{"formula": "Ag3Ni electrode on a-Al2O3", "xc": "ML-r²SCAN", "remark": "a learned potential made the glass; this method failed a lab check", "gate electrode EWF [eV]": 4.1}
{"formula": "PbSi3 electrode on a-ZrO2", "xc": "ML-r²SCAN", "remark": "a learned potential made the glass; this method failed a lab check", "gate electrode EWF [eV]": 4.1}